Machine-learning estimates, not calculations

Compound	Functional	W$_{sep}$ [J/m²]
β′-TaRu(110)/CsCl-type ThTe(111)	surrogate r2SCAN+rVV10	2.9
P63/mmc Tc(10-10) on P63/mmc Zr(0001)	surrogate r2SCAN+rVV10	4.9
orthorhombic Sc$_2$S$_3$(001)/cubic ZnS(110)	surrogate r2SCAN+rVV10	1.1
hexagonal LiPd(10$\bar{1}$1)/tetragonal Fe$_2$B(001)	surrogate r2SCAN+rVV10	3.5